amorphous 53.9ZrO$_2$·20.4Al$_2$O$_3$·11.2Y$_2$O$_3$·14.5TiO$_2$ / ML-r2SCAN with HSE06's shift (remark: a learned potential made the glass; this method failed a lab check) / estimated optical band gap (Tauc): 4.53 eV
amorphous Hf83Zr9Si8 oxynitride with 48% N / ML-r2SCAN with HSE06's shift (remark: a learned potential made the glass; this method failed a lab check) / estimated optical band gap (Tauc): 3.30 eV